Estimates, from a fitted model

Columns: ML-estimated Debye temperature [K]; ML-estimated shear modulus [GPa]; ML-estimated enthalpy of formation [eV/atom]
Bi2 Zn3 = 158 15 -0.02
dysprosium ruthenate = 468 80 -2.5
Eu0.9Sr0.1FeAsO0.85 = 276 42 -1.7
Hf1 Mo1 Ti1 = 249 45 -0.12
Yb0.97Ce0.03 = 115 10 -0.03
B2 Ge1 Ni5 = 425 79 -0.34
NiSiF6 = 493 43 -3.0
Cd1 Cu4 Pt1 = 279 48 -0.13
Nb2 S3 = 357 62 -1.3
BaSb12Rh4 = 255 51 -0.45
Fe0.87Cr0.13Sb2 = 305 60 -0.08
Co5 Si3 = 522 100 -0.45
Bi2 Cr1 = 153 20 0.01
monoclinic Cu2 Ga1 O1 Se2 (space group No. 9) = 246 23 -0.67
Gd1 Pd6 Sn6 = 238 40 -0.65
Co1 Fe3 Zr2 = 410 69 -0.30
Al6 Ta1 V6 = 515 90 -0.30
Ir2 La1 Si1 = 234 48 -0.9
B7 Nd3 Os1 = 490 110 -0.57
Cu2 Ge2 Nb1 = 334 62 -0.26
Cs3 Cu1 N5 O11 = 192 9 -0.76
Cd1 Cu1 O2 = 343 44 -1.0
Au1 Ga1 Ho1 = 257 52 -0.8
orthorhombic B0.99Si0.01 (space group No. 58) = 1382 200 -0.05
SrGeHg (space group P-62m) = 206 27 -0.51
Pd1 S1 Te1 = 216 21 -0.29
MnSe1.5S0.5 = 271 31 -0.63
V0.81Ta0.19 = 311 44 -0.08
monoclinic fluorine (space group No. 11) = 158 3.5 -0.24
Ba1 Cu2 Se2 Sn1 Te2 = 196 18 -0.74
Sb1 Te5 V1 = 147 13 -0.19
lutetium(III) telluride = 184 24 -1.5